Output of a DFT surrogate for possibly hypothetical materials (not calculations):

## β-Al0.25In0.25Ga1.5O3/β-(InxGa1−x)2O3 (x = 0.125) on β-Al0.75Ga1.25O3(−201)
an ML model of a dielectric-dependent hybrid + SOC results
remark: this method failed a lab check
hole barrier from the first layer into the second: -0.01 eV

## Mn5Zn3O8 (P-4)
ML-r2SCAN+U results
electron effective mass: 0.29 m_e

## Nb6NiIr (Pm-3)
ML-r2SCAN results
shear modulus: 96 GPa

## ZnSn2O5 (Cmcm), F on O's site
ML-HSE06 results
remark: further charges may be stable
transition level above valence band (+1/0): 2.73 eV